| Formula | Space group | System | Functional | Remark | Result |
|---|---|---|---|---|---|
| PtGaTe3Cl | P-3m1, no. 164 | - | ML-r²SCAN | - | estimated bandgap 0.33 eV |
| SiO2/HfO2 (amorphous, oxide dipole layer with Ac/Zr = 75/25) | - | - | ML-r²SCAN | a learned potential made the glass; this method failed a lab check; the HfO2 is largely crystalline | Vth change -0.507 V |
| Sc5Mg3 | Cmmm, no. 65 | - | ML-r²SCAN | - | estimated bandgap 0.00 eV |
| amorphous 67ZrO2–33ZnO (mol%) | - | - | ML-r²SCAN | a learned potential made the glass | static relative permittivity 21.6 |
| calcium pyroniobate (Ca2Nb2O7) | C2/m, no. 12 | La_Ca | ML-r2SCAN with HSE06 band edges | further charges may be stable | E(0/+) - E_VBM 4.67 eV |
| SrMnO3 | P63/mmc | (10-11) surface | ML-r²SCAN | - | surface formation energy 1.25 J/m² |
| CaTiO3/CaZrO3 heterojunction on KNb0.5Sb0.5O3(001) | - | - | an ML model of a dielectric-dependent hybrid+SOC | this method failed a lab check | CBO (CaZrO3 relative to CaTiO3) 1.84 eV |
| LaPoF | P63/mmc | (0001) surface, from the bulk band edges | ML-HSE06 | - | E_vac − E_VBM 4.10 eV |
| Pnnm CaBr2(010) on Pnma InSbS3(001) | - | - | ML-r2SCAN+rVV10 with HSE06 band edges | - | VBO (CaBr2 relative to InSbS3) -0.85 eV |
| Sc40Ir7RuPt16 | Cmmm | - | ML-r²SCAN | - | rigidity modulus 44.7 GPa |
| SrPtAuFe5 | Imm2, no. 44 | - | ML-r²SCAN | - | estimated bandgap 0.00 eV |
| InxAl1−xAs (x = 0.75)/AlSb heterojunction on InAs0.625P0.375(001) | - | - | ML-HSE06+SOC | this method failed a lab check | VBO (In0.75Al0.25As relative to AlSb) -0.45 eV |
| barium copper niobate (Ba3CuNb2O9) | P21/c, no. 14 | - | ML-r2SCAN+U | without LO-TO splitting | highest phonon wavenumber at q = 0 (without LO–TO splitting) 812 1/cm |
| W23Sn3Bi3 | P4mm, no. 99 | - | ML-r2SCAN+rVV10 | - | rigidity modulus 66 GPa |
| MoSi2(001)/LiTa3O8(010) stack | - | - | ML-r2SCAN+rVV10 with HSE06 band edges | this method failed a lab check | barrier height Φ_Bn 0.44 eV |
| CuSbS3 | R-3 | interstitial Sb, in the growth that favours it most | ML-r2SCAN+rVV10 with HSE06 band edges | further charges may be stable | ΔH_f (E_F = E_VBM + E_g/2) 0.67 eV |